Machine-learning estimates, not calculations

{"formula": "F-43m zinc telluride (111)B grown on P-3m1 CaCd2P2(0001)", "xc": "ML-estimated r²SCAN+rVV10", "ideal work of separation (W_sep) [J/m^2]": 0.63}
{"formula": "P63/mmc Re(10-11) on I41/amd HfSiO4(110)", "xc": "ML-estimated r²SCAN+rVV10", "remark": "this method failed a lab check: work of separation", "ideal work of separation (W_sep) [J/m^2]": 1.68}
{"formula": "I4_1md niobium phosphide (001) grown on P2_1/m titanium trisulfide (10-1)", "xc": "ML-estimated r²SCAN+rVV10", "remark": "this method failed a lab check: work of separation", "ideal work of separation (W_sep) [J/m^2]": 3.79}
{"formula": "Pmmn Cu3Ge(100) on Pm-3m NiAl(111)", "xc": "ML-estimated r²SCAN+rVV10", "ideal work of separation (W_sep) [J/m^2]": 3.07}
{"formula": "Fm-3m neodymium antimonide (100) grown on Fd-3m LuRh2(100)", "xc": "ML-estimated r²SCAN+rVV10", "ideal work of separation (W_sep) [J/m^2]": 2.28}
{"formula": "Pb(111) on BaF2(110) (fluorite structure)", "xc": "ML-estimated r²SCAN+rVV10", "remark": "this method failed a lab check: a work of adhesion's change between two substrates", "separation work [J/m^2]": 0.28}
{"formula": "Pm-3m VRh3(110) grown on Fm-3m rhodium(111)", "xc": "ML-estimated r²SCAN+rVV10", "ideal work of separation (W_sep) [J/m^2]": 4.87}
{"formula": "Fm-3m germanium telluride (100) grown on Pm-3m Ca3SnO(100)", "xc": "ML-estimated r²SCAN+rVV10", "ideal work of separation (W_sep) [J/m^2]": 0.97}
{"formula": "R-3m potassium lutetium sulfide (10-14) grown on F-43m gallium phosphide (110)", "xc": "ML-estimated r²SCAN+rVV10", "ideal work of separation (W_sep) [J/m^2]": 0.64}
{"formula": "gallium(010) bonded to Ti-terminated titanium diboride (0001)", "xc": "ML-estimated r²SCAN+rVV10", "remark": "this method has passed no lab check, and failed one on pairs that react", "separation work [J/m^2]": 4.01}
{"formula": "P4_2/mnm zinc fluoride (100) grown on R3m barium titanate (11-20)", "xc": "ML-estimated r²SCAN+rVV10", "ideal work of separation (W_sep) [J/m^2]": 1.84}
{"formula": "Cmc21 Gd3GaO6(110) on Ima2 Ca2Al2O5(010)", "xc": "ML-estimated r²SCAN+rVV10", "ideal work of separation (W_sep) [J/m^2]": 2.08}
{"formula": "Fm-3m NiSi2(111) on Fd-3m LaPt2(111)", "xc": "ML-estimated r²SCAN+rVV10", "ideal work of separation (W_sep) [J/m^2]": 2.76}
{"formula": "P6/mmm TiB2(0001) on Pm-3m ThRh3(111)", "xc": "ML-estimated r²SCAN+rVV10", "ideal work of separation (W_sep) [J/m^2]": 5.5}
{"formula": "P6_3/mmc tungsten disulfide (0001) grown on Pnna tin tungstate (010)", "xc": "ML-estimated r²SCAN+rVV10", "ideal work of separation (W_sep) [J/m^2]": 0.19}
{"formula": "R-3m bismuth telluride (0001) grown on P2_1/c BaO2H2(001)", "xc": "ML-estimated r²SCAN+rVV10", "ideal work of separation (W_sep) [J/m^2]": 0.28}
{"formula": "P6/mmm SrAg5(0001) grown on P6/mmm YCu5(0001)", "xc": "ML-estimated r²SCAN+rVV10", "ideal work of separation (W_sep) [J/m^2]": 2.48}
{"formula": "Pm-3m HoTl(110) grown on Cmc2_1 disilicon dinitride oxide (110)", "xc": "ML-estimated r²SCAN+rVV10", "remark": "this method failed a lab check: work of separation", "ideal work of separation (W_sep) [J/m^2]": 2.25}
{"formula": "P6_3/mcm Hf5Ge3(10-10) grown on Pm-3m NdHg(110)", "xc": "ML-estimated r²SCAN+rVV10", "ideal work of separation (W_sep) [J/m^2]": 2.78}
{"formula": "Pm-3m YMg(100) grown on I4/mcm pentatantalum trisilicide (110)", "xc": "ML-estimated r²SCAN+rVV10", "ideal work of separation (W_sep) [J/m^2]": 2.85}
{"formula": "P4/mmm NbRu(101) grown on P-3m1 titanium diselenide (0001)", "xc": "ML-estimated r²SCAN+rVV10", "ideal work of separation (W_sep) [J/m^2]": 2.08}
{"formula": "I4_1md tantalum phosphide (001) grown on R-3m strontium cyanamide (01-12)", "xc": "ML-estimated r²SCAN+rVV10", "remark": "this method failed a lab check: work of separation", "ideal work of separation (W_sep) [J/m^2]": 1.58}
{"formula": "P2_1 ditellurium pentoxide (100) grown on Fm-3m lithium telluride (111)", "xc": "ML-estimated r²SCAN+rVV10", "ideal work of separation (W_sep) [J/m^2]": 1.56}
{"formula": "Pnnm iron diselenide (010) grown on Pbcn rhodium(III) sulfide (001)", "xc": "ML-estimated r²SCAN+rVV10", "ideal work of separation (W_sep) [J/m^2]": 1.36}
{"formula": "P6_3/mmc nickel arsenide (10-11) grown on I-42d copper indium diselenide (110)", "xc": "ML-estimated r²SCAN+rVV10", "remark": "this method failed a lab check: work of separation", "ideal work of separation (W_sep) [J/m^2]": 1.29}
{"formula": "Pm-3m TbHg(110) grown on I-42d copper gallium telluride (110)", "xc": "ML-estimated r²SCAN+rVV10", "remark": "this method failed a lab check: work of separation", "ideal work of separation (W_sep) [J/m^2]": 1.51}
{"formula": "K(110) on SrF2(110) (fluorite structure)", "xc": "ML-estimated r²SCAN+rVV10", "remark": "this method failed a lab check: a work of adhesion's change between two substrates", "separation work [J/m^2]": 0.32}
{"formula": "Fm-3m Pt(100) on Im-3m W(110)", "xc": "ML-estimated r²SCAN+rVV10", "ideal work of separation (W_sep) [J/m^2]": 5.89}
{"formula": "Pm-3m VTc(100) grown on P4/nmm HfSiS(001)", "xc": "ML-estimated r²SCAN+rVV10", "ideal work of separation (W_sep) [J/m^2]": 2.23}
{"formula": "I4/mmm protactinium(110) grown on P6_3/mmc PtSn(10-10)", "xc": "ML-estimated r²SCAN+rVV10", "ideal work of separation (W_sep) [J/m^2]": 3.08}
{"formula": "Fm-3m barium oxide (100) grown on P2_12_12_1 germanium difluoride (100)", "xc": "ML-estimated r²SCAN+rVV10", "ideal work of separation (W_sep) [J/m^2]": 0.94}
{"formula": "Pnma trinickel boride (010) grown on R-3m barium orthovanadate (0001)", "xc": "ML-estimated r²SCAN+rVV10", "remark": "this method failed a lab check: work of separation", "ideal work of separation (W_sep) [J/m^2]": 1.04}